Output of a DFT surrogate for real and hypothetical materials (not first-principles results).

1. Cu2Al2Se3Te in C2, Ni on Al's site: ML-r2SCAN, against HSE06's band edges defect's deepest level, from the nearer band edge 0.80 eV
2. In0.875Ga0.125As/In0.625Al0.375As0.875P0.125 interface (substrate: InAs(001)): ML-HSE06 with spin–orbit coupling predicted first layer's gap 0.272 eV
3. Ga3In9La in C2/m: ML-r²SCAN interband ε2 (1.25 eV) 61
4. CoNiF4 in Cmmm: ML-r2SCAN+U distance to the next valence band of its spin 0.083 eV
5. Co3V3Ta4Ce2 in P-6m2: ML-GGA-PBEsol states at Fermi level 1.17 per eV per atom
6. Ni3Sr4BaF16 in Pbcn, temp. 300 K: ML-r2SCAN+U median speed (heat carriers) 2.27 km/s
7. LaCo2GaAl in P4/nmm: ML-r²SCAN interband ε2 (1.5 eV) 26.8
8. Ca2RuCu3Ga4 in P-4m2: ML-r²SCAN longitudinal sound speed 4.71 km/s
9. K2GeN2 in Ibam: ML-r2SCAN+rVV10 shifted to the HSE06 gap refractive index at 589 nm (along c) 2.11
10. Co7Y6CaC7 in P4_2/mmc: ML-r²SCAN resistivity times mean free path along worst axis 122 ×10⁻¹⁶ Ω m²
11. La2CaN4 in Pbam: ML-r2SCAN shifted to the HSE06 gap direct absorption at 589 nm 16.4 per μm
12. TlSiSbO6 in P-31c: ML-r²SCAN hole mass (along c) 2.20 m_e